Estimated by a model fitted to DFT

Calculations on Ir(111) in contact with Ni2B(112) with ML-predicted r2SCAN+rVV10 (remark: this method has passed no lab check, and failed one on pairs that react) yield a work of separation (WoS) of 4.5 J m-2. Calculations on F-43m BeS(110) on F-43m InAs(110) with ML-predicted r2SCAN+rVV10 yield a work of interfacial separation of 0.3 J m-2. With ML-predicted r2SCAN+rVV10, we obtain for P63/mmc Co(0001) on Fm-3m Al(100) a work of interfacial separation of 3.7 J m-2. With ML-predicted r2SCAN+rVV10, we obtain for hexagonal SrAg5(10-10) with a cubic Ti3AlN(100) overlayer a work of interfacial separation of 2.1 J m-2. Calculations on I4/mmm In(101) on Pm-3m CsCl(110) with ML-predicted r2SCAN+rVV10 (remark: this method failed a lab check: work of separation) yield a work of interfacial separation of 0.3 J m-2. Calculations on cubic Mo3Si(100) with a cubic Rh(111) overlayer with ML-predicted r2SCAN+rVV10 yield a work of interfacial separation of 5 J m-2. Calculations on hexagonal ZnS(10-10) with a cubic HfRu(100) overlayer with ML-predicted r2SCAN+rVV10 (remark: this method failed a lab check: work of separation) yield a work of interfacial separation of 2.1 J m-2. Calculations on Fm-3m NaF(100) on Pnma PbBr2(100) with ML-predicted r2SCAN+rVV10 yield a work of interfacial separation of 0.2 J m-2. With ML-predicted r2SCAN+rVV10, we obtain for P4/mmm FeNi(001) on P6/mmm ScB2(11-20) a work of interfacial separation of 4.2 J m-2. With ML-predicted r2SCAN+rVV10, we obtain for I41md TaP(103) on R-3m RbNdS2(10-11) (remark: this method failed a lab check: work of separation) a work of interfacial separation of 0.4 J m-2. Calculations on cubic TmTl(110) with a cubic HfMo2(111) overlayer with ML-predicted r2SCAN+rVV10 yield a work of interfacial separation of 3.3 J m-2. With ML-predicted r2SCAN+rVV10, we obtain for Pnma PdSi(111) on R-3m Y2C(0001) a work of interfacial separation of 3 J m-2. Calculations on hexagonal LaGa2(10-11) with a tetragonal CoSn2(101) overlayer with ML-predicted r2SCAN+rVV10 yield a work of interfacial separation of 1.7 J m-2. With ML-predicted r2SCAN+rVV10, we obtain for Hf(0001) in contact with Na2O(111) (remark: this method failed a lab check: a work of adhesion's change between two substrates) a work of separation (WoS) of 0.6 J m-2. Calculations on Fm-3m YH2(111) on Pm-3m TbMg(100) with ML-predicted r2SCAN+rVV10 yield a work of interfacial separation of 1.7 J m-2. Calculations on hexagonal MgTe(11-20) with an orthorhombic Ca2Sn(001) overlayer with ML-predicted r2SCAN+rVV10 yield a work of interfacial separation of 0.8 J m-2. With ML-predicted r2SCAN+rVV10, we obtain for cubic TaC(100) with an orthorhombic Nb5B6(010) overlayer a work of interfacial separation of 5.5 J m-2. Calculations on rhombohedral B6As(10-11) with a cubic RbCaF3(110) overlayer with ML-predicted r2SCAN+rVV10 yield a work of interfacial separation of 1.3 J m-2. With ML-predicted r2SCAN+rVV10, we obtain for Fm-3m NdTe(100) on Pmmn Cu3Sn(021) a work of interfacial separation of 1.4 J m-2. Calculations on I4/m Nb5Se4(100) on R3m GeTe(11-20) with ML-predicted r2SCAN+rVV10 (remark: this method failed a lab check: work of separation) yield a work of interfacial separation of 0.3 J m-2. With ML-predicted r2SCAN+rVV10, we obtain for cubic RuGe(100) with a cubic Ta(100) overlayer (remark: this method failed a lab check: work of separation) a work of interfacial separation of 4.8 J m-2. Calculations on P63/mmc Re(10-10) on P-3m1 Ag2F(10-10) with ML-predicted r2SCAN+rVV10 yield a work of interfacial separation of 2.5 J m-2. With ML-predicted r2SCAN+rVV10, we obtain for cubic Co2FeSi(100) with a tetragonal W2B(001) overlayer a work of interfacial separation of 6.4 J m-2. Calculations on monoclinic CoGe(001) with a tetragonal Gd2BiO2(101) overlayer with ML-predicted r2SCAN+rVV10 yield a work of interfacial separation of 2 J m-2.